Estimates, from a fitted model

For each compound: ML-estimated formation enthalpy [eV/at.]; ML-estimated isotropic shear modulus [gigapascals]; ML-estimated volume per atom [Å^3]
tetragonal PbI4 (No. 139) -0.32, 5.7, 44.3
ZrCO4 -2.69, 75, 10.28
MgGe2Cu -0.13, 36.7, 17.30
Sr2Sm2TaN5 -1.48, 72, 16.09
GaH3 0.17, 7.9, 13.24
BaF13 -0.97, 5.01, 16.12
MgPt2 -0.60, 64, 15.86
Au3Sn -0.10, 20.6, 18.26
monoclinic HfFe2O5 (No. 14) -2.46, 81, 11.23
K2Ca3Zn3SF16 -3.23, 22.0, 14.22
Y24Si136 -0.18, 53, 19.38
K3AlS3 -1.54, 9.9, 27.9
HoCd13 -0.10, 26.5, 21.9
Pnma LiCaP -1.18, 41.8, 19.44
FeH2 0.00, 71, 6.18
CeZr2O6 -3.73, 78, 12.50
GdN2 -1.03, 82, 12.55
HfO -2.80, 132, 12.10
trigonal Ni(AlH4)2 (No. 164) -0.02, 22.8, 9.62
tetragonal NbAsO (No. 122) -1.54, 82, 14.57
ZrMoO4 -2.86, 98, 11.24
ZnH6SO7 -1.32, 16.9, 9.04
Na7Sn13 -0.21, 11.8, 29.2
KGe4 -0.11, 25.2, 24.3